A S substitutional on F in AuOF (space group R-3) was studied in ML-r²SCAN with HSE06 band edges (remark: further charges may be stable), where its transition level above valence band (0/-1) equals 2.94 eV. A Ga vacancy in Ga2CaB2O7 (space group Cmcm) was studied in ML-HSE (remark: further charges may be stable), where its transition level above valence band (0/-1) equals 2.04 eV. Mg on Al's site in InGaAlSb3 (space group Imm2) was studied in ML-HSE (remark: further charges may be stable), where its transition level above valence band (0/-1) equals 0.02 eV. Ba on Ga's site in GaAlSb2 (space group P-4m2) was studied in ML-DD-RSH-CAM (remark: further charges may be stable), where its transition level above valence band (0/-1) equals 0.14 eV. Within ML-r²SCAN+rVV10 with HSE06 band edges, a C substitutional on O in Ga7LaSe2O16 (space group R3m) (remark: further charges may be stable) is found to have a transition level above valence band (0/-1) of 2.91 eV. Within ML-HSE, Mg on Ga's site in Ga3AlP4 (space group P-43m) (remark: further charges may be stable) is found to have a transition level above valence band (0/-1) of 0.06 eV. Within ML-r²SCAN+rVV10 with HSE06 band edges, a Ba antisite on the S site in Be3Mg4BaGe4S16 (space group P2_1/c) (remark: further charges may be stable) is found to have a transition level above valence band (0/-1) of 2.74 eV. Within ML-r²SCAN with HSE06 band edges, S vacancy in Ca5SeS4 (space group I4/mmm) (remark: further charges may be stable) is found to have a transition level above valence band (0/-1) of 3.58 eV. Interstitial Co in Co2S3 (space group Pbcn) was studied in ML-r²SCAN with HSE06 band edges (remark: further charges may be stable), where its transition level above valence band (0/-1) equals 0.98 eV. A La substitutional on Na in NaBaTeF (space group P4/nmm) was studied in ML-HSE (remark: further charges may be stable), where its transition level above valence band (0/-1) equals 3.31 eV. Within ML-r²SCAN with HSE06 band edges, an O substitutional on F in PbCl2-type CaF2 (remark: further charges may be stable) is found to have a transition level above valence band (0/-1) of 4.31 eV. A N substitutional on S in InS (space group R3m) was studied in ML-r²SCAN+rVV10 with HSE06 band edges (remark: further charges may be stable), where its transition level above valence band (0/-1) equals 0.57 eV. Interstitial As in InAs (space group P6_3mc) was studied in ML-HSE (remark: further charges may be stable), where its transition level above valence band (0/-1) equals 0.68 eV. Within ML-HSE, a S antisite on the Ga site in Ga2TeS2 (space group I4_1md) (remark: further charges may be stable) is found to have a transition level above valence band (0/-1) of 1.08 eV. Within ML-r²SCAN+rVV10 with HSE06 band edges, an Al vacancy in AlGaTe3 (space group Cc) (remark: further charges may be stable) is found to have a transition level above valence band (0/-1) of 0.29 eV. Within ML-HSE, a Co substitutional on P in GaMg2Ge2P5 (space group C222_1) (remark: further charges may be stable) is found to have a transition level above valence band (0/-1) of 0.96 eV.